These calculated values have been blurred a little, so none is exact.

For Mo(110) deposited on TiN(001), the work of separation at the approximate r2SCAN+rVV10 level of theory is 2.68 J/m².
The approximate HSE06 hybrid DFT binding energy (positive if they attract) (Fermi level at the conduction band's bottom) for C on N's site next to interstitial H in β-Si3N4 (P63/m) is -0.30 eV.
Our approximate r2SCAN meta-GGA estimate of the shift of the band offsets (In0.5Al0.5As less InP) for Ga incorporated on Al or In sites at the In0.5Al0.5As/InP(001) heterojunction interface (0.72 x 10^14 cm^-2) is 0.0 eV.
Density functional theory with approximate r2SCAN meta-GGA puts the activation energy of diffusion for diffusion of Nb-site Au via Nb vacancies in niobium (Im-3m, bcc) at 3.29 eV.
Evaluating the lowest energy found relative to the nearest pair (charge -2, 4.17 Å apart) for Al on Hf's site next to N on O's site in HfZrO4 (Pc, an ordered alloy) with approximate r2SCAN meta-GGA gives about -0.10 eV.
Evaluating the valence offset (film less substrate) for post-perovskite CaPtO3(110)/polar orthorhombic ZrO2(110) with approximate r2SCAN+rVV10 with HSE06 band edges gives about 0.8 eV.
The predicted hole barrier for R-3m Pt3Te4(0001) on P61 In2Se3(10-10) (remark: this method failed a lab check: a barrier's change between two metals on one substrate), using approximate r2SCAN+rVV10 with HSE06 band edges, is 0.95 eV.
Entry for the Ga-for-Si substitution at plane 4, site 1 (4-fold coordinated by Si) in a-Co0.50Si0.50-on-Si contact sample 2: approximate r2SCAN (Ansatz, unrelaxed) segregation energy from the bulk = about 0.06 eV.
System: the largely disordered AlNi/amorphous ZrO2 interface, with 2 interfacial O atoms per nm² (remark: a learned potential made the glass); functional: approximate r2SCAN meta-GGA; unrelaxed work of separation: about 2.9 J/m².
Question: For a Σ5(210) grain boundary in Rh with S in hole 1 and Si for its tight atom, what is the segregation energy per defect in approximate r2SCAN (Ansatz, on a learned potential's structure, coarse mesh)? Answer: about -1.41 eV.
